Estimated by a model fitted to DFT

Cu2CdGeTe4 (001) on top of HfS2 (0001) by ML-predicted r²SCAN+rVV10 => interfacial work of separation 0.31 J m-2
Sc2C (10-10) on top of HfIr3 (100) by ML-predicted r²SCAN+rVV10 => interfacial work of separation 4.3 J m-2
Pb (111) on Sr2TiO4 (001) by ML-predicted r²SCAN+rVV10 (remark: this method failed a lab check: a work of adhesion's change between two substrates) => interfacial work of separation 0.54 J m-2
TmMg (100) on top of Ar (100) by ML-predicted r²SCAN+rVV10 (remark: this method failed a lab check: work of separation) => interfacial work of separation 0.24 J m-2
Im-3m K(110) on Fm-3m CdF2(111) by ML-predicted r²SCAN+rVV10 (remark: this method failed a lab check: work of separation) => interfacial work of separation 1.49 J m-2
Fddd RuAl2(001) on R3m Sb2TeSe2(0001) by ML-predicted r²SCAN+rVV10 => interfacial work of separation 1 J m-2
hexagonal C (0001) on top of RbLuO2 (0001) by ML-predicted r²SCAN+rVV10 (remark: this method failed a lab check: work of separation) => interfacial work of separation 0.28 J m-2
CrN (100) on top of Cu2CdGeSe4 (001) by ML-predicted r²SCAN+rVV10 => interfacial work of separation 0.96 J m-2
P63/mmc Ti2GaC(0001) on P6/mmm SrAg5(0001) by ML-predicted r²SCAN+rVV10 => interfacial work of separation 3.05 J m-2
Ce (111) on YTaO4 (010) by ML-predicted r²SCAN+rVV10 (remark: this method failed a lab check: a work of adhesion's change between two substrates) => interfacial work of separation 1.33 J m-2
Ru (0001) on top of CuAl2 (101) by ML-predicted r²SCAN+rVV10 => interfacial work of separation 4.18 J m-2
BaMg2Sb2 (0001) on top of TlBr (110) by ML-predicted r²SCAN+rVV10 => interfacial work of separation 0.6 J m-2